an ML model of a dielectric-dependent hybrid + spin-orbit coupling predicts that Sr0.5Pb0.5Sn0.75Ti0.25O3/K0.5Ag0.5TaO3 on KTaO3(001) (remark: this method failed a lab check) has a VBO (Sr₀.₅Pb₀.₅Sn₀.₇₅Ti₀.₂₅O₃ relative to K₀.₅Ag₀.₅TaO₃) of 0.54 eV.

an ML model of a dielectric-dependent hybrid + spin-orbit coupling predicts that KTa0.5Nb0.5O3/La0.5Y0.5LuO3 on SrZr0.25Sn0.75O3(001) (remark: this method failed a lab check) has a VBO (KTa₀.₅Nb₀.₅O₃ relative to La₀.₅Y₀.₅LuO₃) of -0.29 eV.